Surrogate-model predictions

Q: What does ML-HSE give for the In_{i}–Re_{Ga} complex in CuAu-I ordered In0.5Ga0.5As (space group P-4m2) (an ordered alloy)?
A: The binding energy (positive if they attract) (Fermi level at the valence band's top) is -0.28 eV.

Task: estimate the surrogate HSE result for the Ta_{Zn}–Mo_{Zn} complex in wurtzite ZnO (space group P63mc).
Answer: binding energy (positive if they attract) (between neutral defects) -0.17 eV

Task: estimate the ML-HSE result for the Ga_{In}–As_{In} complex in zinc-blende InP.
Answer: binding energy (positive if they attract) (As_In(0) + Ga_In(0) → As_In–Ga_In(0)) 0.05 eV

Task: estimate the ML-HSE result for the Si_{B}–Mn_{B} complex in h-BN (space group P63/mmc).
Answer: binding energy (positive if they attract) (between neutral defects) 1.88 eV